Zr2PdRhO6 (space group Pnma) / ML-DFT-r2SCAN / predicted least direct gap slope with log volume: -0.79 eV
LaBa₂PO₆ (space group I4/m) / ML-DFT-r2SCAN / predicted least direct gap slope with log volume: -5.30 eV